Estimates, from a fitted model

Each compound, then its ML-estimated volume per atom [Å³]
SnTl<sub>2</sub>HfSe<sub>4</sub> = 28
As<sub>2</sub>NiZr = 16.3
SrHIO = 22
B<sub>3</sub>Ca<sub>4</sub>HS<sub>9</sub> = 20
Sr<sub>2</sub>SiS<sub>3</sub>F<sub>2</sub> = 20
MnCaSO = 18.0
H<sub>9</sub>C<sub>4</sub>INO<sub>3</sub>F = 10.8
GaTa<sub>4</sub>O<sub>8</sub> = 12.1